Surrogate-model predictions

Fm-3m Al(111) on P-3m1 TiTe2(0001) was studied in surrogate r2SCAN+rVV10, where its W_sep equals 0.61 J m-2.
Ru (10-10) deposited on ScF3 (110) was studied in surrogate r2SCAN+rVV10 (remark: this method failed a lab check: work of separation), where its W_sep equals 0.67 J m-2.
Mo2N (101) deposited on TiRu (100) was studied in surrogate r2SCAN+rVV10, where its W_sep equals 5.23 J m-2.
Within surrogate r2SCAN+rVV10, YH2 (111) deposited on Li3P (0001) (remark: this method failed a lab check: work of separation) is found to have a W_sep of 0.86 J m-2.
I4/mcm W2B(101) on R-3m RbLaS2(10-14) was studied in surrogate r2SCAN+rVV10 (remark: this method failed a lab check: work of separation), where its W_sep equals 1.35 J m-2.
V6Si5 (010) deposited on CuSe2 (010) was studied in surrogate r2SCAN+rVV10, where its W_sep equals 2.95 J m-2.
Cr(110) on BaO(001) (rock salt structure) was studied in surrogate r2SCAN+rVV10 (remark: this method failed a lab check: a work of adhesion's change between two substrates), where its W_sep equals 1.03 J m-2.
K (100) deposited on SrS (100) was studied in surrogate r2SCAN+rVV10 (remark: this method failed a lab check: work of separation), where its W_sep equals 0.24 J m-2.
Within surrogate r2SCAN+rVV10, Ti2AlC (0001) deposited on CaSO4 (100) (remark: this method failed a lab check: work of separation) is found to have a W_sep of 1.08 J m-2.
Ir3Si4 (100) deposited on t-HfO2 (001) was studied in surrogate r2SCAN+rVV10 (remark: this method failed a lab check: work of separation), where its W_sep equals 1.62 J m-2.
ZrIr3 (100) deposited on LaPt2 (110) was studied in surrogate r2SCAN+rVV10, where its W_sep equals 3.72 J m-2.
Within surrogate r2SCAN+rVV10, α-W (111) deposited on ScB2 (10-11) is found to have a W_sep of 3.52 J m-2.